These calculated values have been blurred a little, so none is exact

approximate r2SCAN run on BN [P63/mmc], S migration by the interstitial mechanism, hexagonal, charge -2 finished: migration barrier (within the (0 0 1) plane) = 0.75 eV
approximate HSE06 run on ferroelectric orthorhombic HfO2, nearest-neighbor pair of silicon replacing a hafnium atom and a Si_Hf substitution (remark: the host may rearrange around Si_Hf–Si_Hf(+2)) finished: binding energy (Fermi level at the host's own trapped hole's level) = 0.92 eV
approximate HSE06 run on wurtzite ZnO, nearest-neighbor pair of Al in place of one Zn atom and Al replacing a Zn atom finished: charge-neutral pair binding energy = -0.49 eV
approximate r2SCAN run on monoclinic ZrO2, In_Zr–V_Zr complex in charge state -5 (remark: The guest and the vacancy have formal charges of one sign, so they may repel, and be kept together only by the definition) finished: activation energy for migration (along [0 0 1]) = 1.7 eV
approximate HSE06 run on silicon, In_Si substitutional defect adjacent to a single Ga atom replacing Si finished: position of the 0/-1 level above the VBM = 0.58 eV
approximate HSE06 run on wurtzite GaN, Li substituting for Ga adjacent to substitutional Cd on the Ga site (remark: the host may rearrange around Cd_Ga–Li_Ga(+1)) finished: binding energy when E_F lies at the valence band's top = 0.93 eV
approximate HSE06 run on alpha-Al2O3 [R-3c], nearest-neighbor pair of the aluminum vacancy and carbon at an aluminum site (remark: C_Al–v_Al(-3) may not be converged; C_Al–v_Al(-4) may not be converged) finished: E(-3/-4) − E_VBM = 7.22 eV
approximate HSE06 run on HfZrO4 [Pc], C on O's site next to Ti on Hf's site, an ordered alloy finished: ε(+2/-2) − E_V = 2.96 eV